Values estimated by a neural network for real and hypothetical materials.

Formula & Symmetry & System & Method & Surface energy [J/m²] \\
\hline
tetragonal MgMnTe$_2$ & P-4m2 & (201) facet & ML-DFT (r2SCAN) & 0.44 \\
SbCo3Se6Te6 & R-3 & (21-31) surface & ML-DFT (r2SCAN) & 0.37 \\
hexagonal GaNbFe$_4$ & P6$_3$mc & (10-10) facet & ML-DFT-PBEsol & 2.74 \\
tetragonal Y$_2$MgC$_2$ & I4/mmm & (112) facet & ML-DFT (r2SCAN) & 1.18 \\
Ti2Be2C3 & R-3m & (01-18) surface & ML-DFT (r2SCAN) & 1.77 \\
orthorhombic Sc$_6$Sn$_8$B$_3$C$_2$ & Cmm2 & (110) facet & ML-DFT (r2SCAN) & 0.89 \\
monoclinic CdNi(NH$_2$)F$_3$ & P2$_1$ & (001) facet & ML-DFT (r2SCAN) & 0.36 \\
monoclinic Sb$_8$Ge & C2/m & (001) facet & ML-r2SCAN+rVV10 & 0.31 \\
orthorhombic NaF$_2$ & Pbca & (010) facet & ML-DFT (r2SCAN) & 0.31 \\
FeRuAsO6 & P-31c & (0001) surface & ML-r2SCAN+U & 0.93 \\
monoclinic Ca$_3$Se$_4$ & C2/m & (201) facet & ML-DFT (r2SCAN) & 0.39 \\
monoclinic CaLa$_2$Mn$_2$Cu$_3$O$_{11}$ & C2/m & (131) facet & ML-r2SCAN+U & 1.26 \\